These calculated values have been blurred a little, so none is exact

approximate HSE06 run on bulk 2H-MoS2, 1NN complex of the Se_S substitutional defect with the Nb-on-Mo substitution finished: equilibrium binding energy at the valence band's top = -0.47 eV
approximate HSE06 run on rutile GeO2, Ga_Ge-H_i pair finished: energy lowering upon pairing, Ga_Ge(-1) + H_i(+1) → Ga_Ge–H_i(0) = 0.94 eV
approximate HSE06 run on diamond-cubic Ge (Fd-3m), In_Ge substitutional defect adjacent to the In_Ge substitutional defect finished: binding energy for In_Ge(-1) + In_Ge(-1) + 2 h⁺ → In_Ge–In_Ge(0) = -0.4 eV
approximate HSE06 run on HfZrO4 (Pc), tantalum substituting for hafnium beside lanthanum substituting for hafnium, an ordered alloy finished: binding energy (positive if they attract) (La_Hf(-1) + Ta_Hf(0) → La_Hf–Ta_Hf(-1)) = 0.38 eV
approximate HSE06 run on wurtzite ZnO, F on the O site paired with a Sn atom occupying a Zn site finished: binding energy, neutral complex from neutral partners = 0.83 eV
approximate HSE06 run on InGaZnO4 (P2/m), F_O-N_O complex, an ordered alloy finished: binding energy (positive if they attract) (F_O(+1) + N_O(-1) → F_O–N_O(0)) = 0.49 eV
approximate HSE06 run on α-Al2O3, La substituting for Al adjacent to substitutional C on the O site (remark: C_O–La_Al(+6) may not be converged; the host may rearrange around C_O–La_Al(+6); C_O(+6) may not be converged) finished: reaction energy gain for C_O(+6) + La_Al(0) → C_O–La_Al(+6) = 2.4 eV
approximate HSE06 run on wurtzite GaN, Mn at a site normally held by Ga paired with S at a site normally held by N at nearest-neighbour distance finished: association energy for Mn_Ga(-1) + S_N(+1) → Mn_Ga–S_N(0) = 0.74 eV
approximate HSE06 run on bixbyite In2O3 (Ia-3), Ti on In's site next to Zn on In's site finished: pair binding energy at total charge 0 = 0.78 eV
approximate HSE06 run on zinc-blende GaAs, nearest-neighbor pair of a V_Ga vacancy and magnesium in place of one gallium atom (remark: Mg_Ga–v_Ga can rearrange into a lower defect; v_Ga can rearrange into a lower defect) finished: pair binding energy at total charge -3 = -0.42 eV
approximate HSE06 run on rhombohedral perovskite LaAlO3, Ca occupying one La site and N at a site normally held by O side by side (remark: Ca_La–N_O(+6) may not be converged) finished: binding energy for E_F pinned at the valence band's top = 2.34 eV
approximate HSE06 run on monoclinic ZrO2, complex of the F_i defect and C on the O sublattice at nearest-neighbour separation (remark: C_O–F_i(+4) can rearrange into a lower defect; C_O–F_i can rearrange into a lower defect; F_i can rearrange into a lower defect) finished: binding energy of the pair in charge state +4 = 2.77 eV
approximate HSE06 run on β-Si3N4, P on Si's site next to Ti on Si's site (remark: some electrons of P_Si–Ti_Si(-5) may be the host's own; P_Si–Ti_Si(-5) may not be converged; some electrons of P_Si(-3) may be the host's own) finished: binding energy (positive if they attract) (Fermi level at the conduction band's bottom) = -1.59 eV
approximate HSE06 run on 4H-SiC, Be_Si substitutional defect with one N atom in place of a host C atom as its nearest neighbour finished: binding energy associated with Be_Si(-2) + N_C(+1) → Be_Si–N_C(-1) = 1.72 eV
approximate HSE06 run on hexagonal BN, N_B-V_B pair (remark: the host may rearrange around N_B–v_B(-3); N_B–v_B(-3) may not be converged; v_B(-3) may not be converged; v_B can rearrange into a lower defect) finished: reaction energy gain for N_B(0) + v_B(-3) → N_B–v_B(-3) = 0.79 eV
approximate HSE06 run on wurtzite AlN, 1NN complex of Y substituting for Al with one Ga atom in place of a host Al atom finished: binding energy with the Fermi level at the conduction band's bottom = 0.05 eV
approximate HSE06 run on zinc-blende ZnSe, vacancy left by a missing Zn atom paired with the V_Se defect at nearest-neighbour distance finished: binding energy (positive if they attract) (v_Se(+2) + v_Zn(-2) → v_Se–v_Zn(0)) = 1.94 eV
approximate HSE06 run on polar orthorhombic HfO2, Si_Hf substitutional defect with a single Ti atom replacing Hf as its nearest neighbour finished: binding energy in the neutral charge state = 0.37 eV
approximate HSE06 run on hexagonal La2O3 (P-3m1), Ge on La's site next to Zr on La's site (remark: Ge_La–Zr_La(0) has rearranged away from the named sites; the host may rearrange around Ge_La–Zr_La(0)) finished: binding energy (positive if they attract) (Ge_La(-1) + Zr_La(+1) → Ge_La–Zr_La(0)) = 0.44 eV
approximate HSE06 run on cubic InP (F-43m), substitutional P on the In site as a nearest neighbour of the V_In defect (remark: P_In–v_In can rearrange into a lower defect; v_In can rearrange into a lower defect) finished: complex binding energy for total charge -1 = 2.19 eV
approximate HSE06 run on zinc-blende GaP, V_Ga defect and the Cd-on-Ga substitution side by side (remark: Cd_Ga–v_Ga can rearrange into a lower defect; v_Ga can rearrange into a lower defect) finished: pair binding energy for a Fermi level at the conduction band's bottom = -0.87 eV
approximate HSE06 run on c-Si, nearest-neighbor pair of the Si vacancy and In substituting for Si finished: neutral-state association energy = 2.54 eV
approximate HSE06 run on β-Ga2O3, nearest-neighbor pair of Li at a Ga site and F on the O site finished: binding energy (positive if they attract) (Fermi level at mid-gap) = 1.66 eV
approximate HSE06 run on diamond (C), first-neighbour pair formed by a single B atom replacing C and one Al atom in place of a host C atom finished: binding energy (positive if they attract) (between neutral defects) = 1.97 eV
approximate HSE06 run on MgO (Fm-3m), Ti on Mg's site next to a vacancy of Mg finished: neutral binding energy = 8.13 eV
approximate HSE06 run on SiGe, ordered as zinc blende (the real alloy is random), Ga replacing a Si atom next to a Ga_Si substitution finished: energy gain upon Ga_Si(-1) + Ga_Si(-1) + h⁺ → Ga_Si–Ga_Si(-1) = 0.36 eV